At the ML-r2SCAN level, the a-SiO2/a-HfO2 interface with Gd–Ce oxide interlayer (cation ratio 75:25) (remark: a learned potential made the glass; this method failed a lab check; the HfO2 is largely crystalline) shows a ΔVT of -0.478 V. At the ML-r2SCAN level, the a-SiO2/a-HfO2 interface with Gd–Nb oxide interlayer (cation ratio 75:25) (remark: a learned potential made the glass; this method failed a lab check; the HfO2 is largely crystalline) shows a ΔVT of -0.305 V. According to ML-r2SCAN, amorphous SiO2/HfO2 with an oxide layer of 75% Pm and 25% Cs (remark: a learned potential made the glass; this method failed a lab check; the HfO2 is largely crystalline) has a ΔVT of -0.868 V. At the ML-r2SCAN level, amorphous SiO2/HfO2 with an oxide layer of 75% Lu and 25% Sc (remark: a learned potential made the glass; this method failed a lab check; the HfO2 is largely crystalline) shows a ΔVT of -0.216 V.